Machine-learning estimates, not calculations

Si [Fd-3m], Co migration by the interstitial mechanism, diamond-cubic, charge -1 by surrogate r2SCAN → migration barrier 0.33 eV
zincite (zinc oxide), Nb dopant on a Zn site neighboring a Zn interstitial by surrogate HSE06 → association energy (positive if bound) for Nb_Zn^{+} + Zn_i^{2+} + e⁻ → (Nb_Zn-Zn_i)^{2+} -0.12 eV
β-gallium oxide, Ga vacancy neighboring an interstitial vanadium atom by ML-predicted HSE06 → association energy (positive if bound) for V_Ga^{2-} + vanadium_i^{2+} → (V_Ga-vanadium_i)^{0} 4.58 eV
2H-tungsten diselenide [P63/mmc], Ca dopant on a W site neighboring a La dopant on a W site by ML-estimated HSE06 → association energy (positive if bound) for Ca_W^{-} + La_W^{-} → (Ca_W-La_W)^{2-} 0.65 eV
ferroelectric orthorhombic hafnium oxide, Mg dopant on a Hf site neighboring an interstitial Cu atom by estimated HSE06 → association energy (positive if bound) for Fermi energy at mid-gap 0.99 eV
c-indium oxide, Ca dopant on an In site neighboring a Ti dopant on an In site by ML-predicted HSE06 (remark: shallow levels aren't counted) → charge-state transition level (0/+) referenced to the VBM 0.37 eV
monoclinic zirconia, Zn dopant on a Zr site neighboring an interstitial Cu atom by surrogate HSE06 → association energy (positive if bound) for Zn_Zr^{2-} + Cu_i^{+} → (Zn_Zr-Cu_i)^{-} 1.15 eV
zinc blende indium phosphide, B dopant on an In site neighboring a Ta dopant on an In site by surrogate HSE06 (remark: shallow levels aren't counted) → charge-state transition level (0/+) referenced to the VBM 1.18 eV
tetragonal germanium dioxide, La dopant on a Ge site neighboring a Sb dopant on a Ge site by ML-predicted HSE06 (remark: shallow levels aren't counted) → charge-state transition level (0/+) under the CBM 3.17 eV
hexagonal La2O3 [P-3m1], W on La's site next to interstitial H by ML-HSE06 (remark: shallow levels aren't counted) → charge-state transition level (4−/3−) referenced to the VBM 5.01 eV
ordered Hf0.5Zr0.5O2 [Pc], Zn dopant on a Zr site neighboring a Zr vacancy, ordered alloy structure by ML-estimated HSE06 (remark: shallow levels aren't counted) → charge-state transition level (2−/−) referenced to the VBM 1.49 eV
α-alumina, Li dopant on an Al site neighboring a Sr dopant on an Al site by ML-HSE06 (remark: shallow levels aren't counted) → charge-state transition level (3−/2−) referenced to the VBM 2.66 eV
CaF2 [Fm-3m], La on Ca's site next to Re on Ca's site by ML-estimated HSE06 → association energy (positive if bound) for La_Ca^{0} + Re_Ca^{2-} → (La_Ca-Re_Ca)^{2-} 1.04 eV
β-silicon nitride, O dopant on a N site neighboring a Sr dopant on a Si site by ML-predicted HSE06 → association energy (positive if bound) for O_N^{-} + Sr_Si^{2-} → (O_N-Sr_Si)^{3-} 0.22 eV
magnesium oxide [Fm-3m], Y dopant on a Mg site neighboring a Zn dopant on a Mg site by ML-predicted HSE06 → association energy (positive if bound) for Y_Mg^{+} + Zn_Mg^{-} → (Y_Mg-Zn_Mg)^{0} 0.71 eV
zinc blende ZnTe, vacancy-mediated C diffusion on the Te sublattice, 2- charge state by ML-predicted HSE06 → migration barrier 2.26 eV
tetragonal rutile tin dioxide, O vacancy neighboring an interstitial Li atom by estimated HSE06 → association energy (positive if bound) for V_O^{2+} + Li_i^{+} → (V_O-Li_i)^{3+} -0.67 eV
wurtzite AlN [P63mc], I on N's site next to interstitial Cr by ML-predicted HSE06 → association energy (positive if bound) for Fermi energy at the conduction band edge 0.97 eV
zircon-type hafnium silicate, Y_i migration, 3+ charge state by surrogate r2SCAN → migration barrier 1.12 eV
alpha-quartz silica, Lu dopant on a Si site neighboring an interstitial F atom by estimated HSE06 (remark: shallow levels aren't counted) → charge-state transition level (−/0) referenced to the VBM 2.26 eV
3C-silicon carbide [F-43m], Cl dopant on a C site neighboring an interstitial Li atom by surrogate HSE06 → association energy (positive if bound) for Cl_C^{+} + Li_i^{+} + 2 e⁻ → (Cl_C-Li_i)^{0} 0.38 eV
h-boron nitride [P63/mmc], Cd dopant on a B site neighboring a Sc dopant on a B site by ML-predicted HSE06 (remark: shallow levels aren't counted) → charge-state transition level (−/0) referenced to the VBM 2.07 eV
cubic cadmium telluride, Mg dopant on a Cd site neighboring an interstitial Cu atom by ML-predicted HSE06 → association energy (positive if bound) for Fermi energy at the conduction band edge 0.09 eV
bixbyite yttrium oxide, Be dopant on an Y site neighboring an interstitial N atom by ML-HSE06 → association energy (positive if bound) for Fermi energy at mid-gap 1.05 eV